# Estimates from a network trained on simulations

| crystal | theory | remark | energy of formation per atom [eV/atom] |
|---|---|---|---|
| Si52Ag5Se43 glass | ML-r²SCAN+D3 | a learned potential made the glass | -0.23 |